A fitted model's guesses for known or invented materials (not simulated directly)

According to ML-r²SCAN+U, BaMn2O6Ra (P6_3/mmc, #194) has a modulus of elasticity of 156 GPa.
At the ML-DFT-r2SCAN level, C2Ge2Ti3 (P6_3/mmc, #194) shows a modulus of elasticity of 269 GPa.
According to ML-DFT-r2SCAN, Mg2ScTa (Cmcm, #63) has a modulus of elasticity of 93 GPa.
At the ML-r²SCAN+rVV10 level, AgP4PrS13TlV (P1, #1) shows a modulus of elasticity of 33.2 GPa.